According to ML-r2SCAN meta-GGA, Sc₃Pd₂Cu₃ (#63) has a shear modulus of 28.7 GPa. According to ML-r2SCAN meta-GGA, Rb3Pu(PO4)2 (C2/m) has a shear modulus of 27.0 GPa. According to ML-DFT (PBEsol), Co₅Ni₅Si₆ (#38) has a shear modulus of 93 GPa. According to ML-r2SCAN meta-GGA, Ca₃Al₂Cd₃Pt₃Rh₄ (#38) has a shear modulus of 42.8 GPa. At the ML-r2SCAN meta-GGA level, Ag₄Zn₃F₁₀ (#121) shows a shear modulus of 13.7 GPa. At the ML-r²SCAN+rVV10 level, Pb₂SBr₂ (#164) shows a shear modulus of 10.8 GPa. At the ML-r2SCAN meta-GGA level, Ti9Fe6CuIr4 (Imm2) shows a shear modulus of 85 GPa. At the ML-r²SCAN+U level, Cu₂Al₆O₁₁ (#1) shows a shear modulus of 103 GPa. According to ML-r2SCAN meta-GGA, La₃ZrAl₂Zn₂Fe₁₀ (#166) has a shear modulus of 44.8 GPa. According to ML-r2SCAN meta-GGA, Tl2GaPH2O6 (P-1) has a shear modulus of 10.6 GPa. According to ML-r2SCAN meta-GGA, LaAlSi₂ (#164) has a shear modulus of 40.8 GPa. At the ML-r2SCAN meta-GGA level, MoNiOs (Pnma) shows a shear modulus of 130 GPa.